Every entry in this file is a machine-learned estimate of what the listed functional would return, not a calculated or measured result. Some random noise has been added.

[ML-estimated HSE06] The neutral-pair binding energy (positive when the pair is more stable than its separate neutral parts) for the H interstitial as a nearest neighbour of one P atom in place of a host O atom in SiO2 (P3221) is 4.9 eV.
System: the C_Te substitutional defect immediately neighbouring O substituting for Te in zinc-blende CdTe; functional: ML-estimated HSE06; neutral-pair binding energy (positive when the pair is more stable than its separate neutral parts): about -0.1 eV.
[ML-estimated HSE06] The pair binding energy (neutral charge states, negative if unbound) for the nearest-neighbour pair of one N atom in place of a host Se atom and the Ta-on-W substitution in monolayer WSe2 is 1.41 eV.
If you need the defect-defect binding energy for As occupying one Mo site and substitutional Re on the Te site in adjacent positions in the monolayer MoTe2 lattice (remark: all defects neutral), ML-estimated HSE06 gives 2.05 eV.
ML-estimated HSE06 puts the binding energy (separated minus paired, all defects neutral) for one Be atom in place of a host W atom and Bi occupying one S site in adjacent positions in the bulk 2H-WS2 lattice at about 1.4 eV.
The ML-estimated HSE06 number for the pairing energy (isolated neutral defects minus neutral pair, positive if bound) of the C interstitial and one Zr atom in place of a host W atom in adjacent positions in the bulk 2H-WS2 lattice is 0.99 eV.
What does ML-estimated HSE06 give for the pair dissociation energy (energy needed to split the neutral pair into isolated neutral defects) of a defect pair in SnO with Cu at an interstitial site next to Ta occupying one Sn site? 0.83 eV.
The short answer is that the ML-estimated HSE06 pair dissociation energy (energy needed to split the neutral pair into isolated neutral defects) for substitutional H on the Te site and an extra Ni atom between lattice sites in adjacent positions in the ZnTe lattice is about 2.0 eV.
The ML-estimated HSE06 prediction for the pair binding energy of one O atom in an interstitial position and one Cl atom in place of a host S atom side by side in WS2 (P63/mmc) (remark: all defects neutral) is about 0.88 eV.
If you need the pairing energy (isolated neutral defects minus neutral pair, positive if bound) for a single Al atom replacing W as a nearest neighbour of one N atom in place of a host S atom in bulk 2H-WS2, ML-estimated HSE06 gives 0.28 eV.
In the case of cuprite Cu2O containing interstitial Co and Ru at an interstitial site as nearest neighbours (remark: all defects neutral), the defect-pair binding energy from ML-estimated HSE06 is 2.3 eV.
In the ML-estimated HSE06 description of the first-neighbour pair formed by the Cr interstitial and an interstitial Al atom in wurtzite GaN, the pair stabilization energy (energy saved by combining two neutral defects into a neutral complex) is 0.55 eV.
In ML-estimated HSE06, the neutral-state binding energy associated with the first-neighbour pair formed by Se at a site normally held by Te and Si occupying one Cd site in CdTe (F-43m) is 0.03 eV.
For the binding energy (energy released when two neutral defects form a neutral pair) of the first-neighbour pair formed by Ti occupying one Ge site and one Cl atom in place of a host O atom in quartz-type GeO2, ML-estimated HSE06 yields about 1.71 eV.
The ML-estimated HSE06 value of the pairwise binding energy for a vacant Hf site immediately neighbouring Mn on the Hf sublattice in polar orthorhombic HfO2 (remark: all defects neutral) is 1.89 eV.
